Approximate values: calculated results with some random noise added.

Evaluating the E_b (positive means attraction) for neutral pair from neutral constituents for the N-Y pair (N_i–Y_Al) in wurtzite AlN with approximate hybrid DFT (HSE06) gives about 1.24 eV.
For a system consisting of the P-P pair (P_Si–P_Si) in beta-Si3N4 (P63/m, No. 176), the approximate hybrid DFT (HSE06) E_b (positive means attraction) for neutral pair from neutral constituents is 3.22 eV.
For the vacancy-Be pair (V_Ga–Be_Ga) in hexagonal GaN (remark: Be_Ga–v_Ga can rearrange into a lower defect), the approximate DFT (r2SCAN) E_b (positive means attraction) for Be_Ga^1- + V_Ga^1- -> (Be_Ga-V_Ga)^2- is about -0.16 eV.
For P-3m1 CaZn2P2(0001) on P2/c MgWO4(010), the valence band offset (film relative to the substrate) at the approximate r²SCAN+rVV10 with HSE06 band edges level of theory is about 4.0 eV.
In this work, the interfacial segregation energy (Ge bulk reference) for Bi in place of Ge or Si at the interface of Si0.5Ge0.5 on Ge(001) (1.55×10¹⁴ per cm²) (remark: the alloy is an ordered stand-in) at the approximate DFT (r2SCAN) level is about -0.1 eV.
For a system consisting of AlxGa1−xSb (x = 0.3125)/InAs1−xSbx (x = 0.3125) grown on InAs(001) (remark: a layer has next to no gap), the approximate HSE06 + SOC valence band offset (first layer relative to the second layer) is 0.20 eV.
